Machine-learning estimates, not calculations

compound & method & remark & work of separation W_sep [J/m2] \\
\hline
CuI(110) (F-43m)/LaYO3(100) (Pnma) & surrogate r2SCAN+rVV10 & - & 0.93 \\
WC(10-11) (P-6m2)/Ti2AlN(0001) (P63/mmc) & surrogate r2SCAN+rVV10 & - & 5.02 \\
Ta4N5(001) (I4/m)/HoTe(100) (Fm-3m) & surrogate r2SCAN+rVV10 & - & 1.71 \\
Pm-3m NdCd(111) on P21/c MoO2(010) & surrogate r2SCAN+rVV10 & - & 3.26 \\
TiN(100) (Fm-3m)/Ta(100) (Im-3m) & surrogate r2SCAN+rVV10 & - & 2.9 \\
Ca(111) on top of MgB-terminated MgB2(10−14) & surrogate r2SCAN+rVV10 & this method has passed no lab check, and failed one on pairs that react & 1.98 \\
SrMg2N2(0001) (P-3m1)/ZnSiO3(110) (C2/c) & surrogate r2SCAN+rVV10 & - & 1.35 \\
HfRu(111) (Pm-3m)/Mg4Ta2O9(0001) (P-3c1) & surrogate r2SCAN+rVV10 & this method failed a lab check: work of separation & 1.55 \\
Mo3B2(110) (P4/mbm)/IrSi(010) (Pnma) & surrogate r2SCAN+rVV10 & - & 4.38 \\
P4/nmm CuMnAs(100) on I4/mmm Bi2O2Se(101) & surrogate r2SCAN+rVV10 & this method failed a lab check: work of separation & 1.12 \\
P3121 BaZnO2(01-12) on Pm-3m BaSnO3(110) & surrogate r2SCAN+rVV10 & - & 2.13 \\
W(110) on top of Mo-terminated MoB2(0001) & surrogate r2SCAN+rVV10 & this method has passed no lab check, and failed one on pairs that react & 6.25 \\